Machine-learning estimates for known or invented materials

Sc3RuC4/BeTe(110) metal-semiconductor junction | ML-r²SCAN with HSE06 band edges (remark: this method failed a lab check) | Schottky barrier Φ_n: 1.33 eV
Hf3Ge2/CdZnTe2(001) metal-semiconductor junction | ML-r²SCAN with HSE06 band edges (remark: this method failed a lab check) | Schottky barrier Φ_n: 0.78 eV
V2Ga5/GaP(001) metal-semiconductor junction | ML-r²SCAN with HSE06 band edges (remark: this method failed a lab check) | Schottky barrier Φ_n: 1.18 eV
Gd3Si5/AlGaN2(10-10) metal-semiconductor junction | ML-r²SCAN with HSE06 band edges (remark: this method failed a lab check; 4f levels left out) | Schottky barrier Φ_n: 1.56 eV
Sr/GaN(0001) metal-semiconductor junction | ML-r²SCAN with HSE06 band edges (remark: this method failed a lab check) | Schottky barrier Φ_n: 0.40 eV
TaNi2Ga on AlGaN2(10-10) | ML-r²SCAN with HSE06 band edges (remark: this method failed a lab check) | Schottky barrier Φ_n: 1.73 eV
LaRh2/β-Ga2O3(100) metal-semiconductor junction | ML-r²SCAN with HSE06 band edges (remark: this method failed a lab check) | Schottky barrier Φ_n: 0.19 eV
LaB6 on AlAs(110) | ML-r²SCAN with HSE06 band edges (remark: this method failed a lab check) | Schottky barrier Φ_n: 0.89 eV
ZrOs/AlN(10-10) metal-semiconductor junction | ML-r²SCAN with HSE06 band edges (remark: this method failed a lab check) | Schottky barrier Φ_n: 2.45 eV
NbNi3/ZnSe(001) metal-semiconductor junction | ML-r²SCAN with HSE06 band edges (remark: this method failed a lab check) | Schottky barrier Φ_n: 1.30 eV
TaN on α-Ga2O3(0001) | ML-r²SCAN with HSE06 band edges (remark: this method failed a lab check) | Schottky barrier Φ_n: 0.49 eV
ErAu on AlN(0001) | ML-r²SCAN with HSE06 band edges (remark: this method failed a lab check; 4f levels left out) | Schottky barrier Φ_n: 2.71 eV
TaC on Ge(110) | ML-r²SCAN with HSE06 band edges (remark: this method failed a lab check) | Schottky barrier Φ_n: 0.48 eV
V2B3/AlGaAs2(110) metal-semiconductor junction | ML-r²SCAN with HSE06 band edges (remark: this method failed a lab check) | Schottky barrier Φ_n: 0.73 eV
ZrAl3/Ga2AsP(001) metal-semiconductor junction | ML-r²SCAN with HSE06 band edges (remark: this method failed a lab check) | Schottky barrier Φ_n: 0.89 eV
VB2/InGaP2(110) metal-semiconductor junction | ML-r²SCAN with HSE06 band edges (remark: this method failed a lab check) | Schottky barrier Φ_n: 0.69 eV
NbSi2 on c-BN(110) | ML-r²SCAN with HSE06 band edges (remark: this method failed a lab check) | Schottky barrier Φ_n: 2.83 eV
VH2/c-BN(001) metal-semiconductor junction | ML-r²SCAN with HSE06 band edges (remark: this method failed a lab check) | Schottky barrier Φ_n: 2.61 eV
IrSn on 6H-SiC(000-1) | ML-r²SCAN with HSE06 band edges (remark: this method failed a lab check) | Schottky barrier Φ_n: 1.16 eV
PtSn2/ZnO(000-1) metal-semiconductor junction | ML-r²SCAN with HSE06 band edges (remark: this method failed a lab check) | Schottky barrier Φ_n: 0.44 eV
Cr3Ge/AlGaAs2(110) metal-semiconductor junction | ML-r²SCAN with HSE06 band edges (remark: this method failed a lab check) | Schottky barrier Φ_n: 0.81 eV
W5Si3/Si(001) metal-semiconductor junction, with Ca segregated at the interface | ML-r²SCAN with HSE06 band edges (remark: this method failed a lab check) | Schottky barrier Φ_n: 0.34 eV
MoPt2Si3/4H-SiC(0001) metal-semiconductor junction | ML-r²SCAN with HSE06 band edges (remark: this method failed a lab check) | Schottky barrier Φ_n: 1.67 eV
YPb2/Si(001) metal-semiconductor junction, with W segregated at the interface | ML-r²SCAN with HSE06 band edges (remark: this method failed a lab check) | Schottky barrier Φ_n: 0.26 eV